{"compound": "In0.9375Ga0.0625As/In0.1875Al0.8125As0.625Sb0.375 on InP(001)", "method": "ML-HSE06+SOC", "remark": "this method failed a lab check", "conduction band offset of In₀.₁₈₇₅Al₀.₈₁₂₅As₀.₆₂₅Sb₀.₃₇₅ with respect to In₀.₉₃₇₅Ga₀.₀₆₂₅As [eV]": 1.15}